Machine-learning estimates, not calculations

F-43m TiPtGe(100) on P4/nmm BiOBr(001) was studied in ML-estimated r2SCAN+rVV10, where its work of separation W$_{sep}$ equals 0.52 J/m2.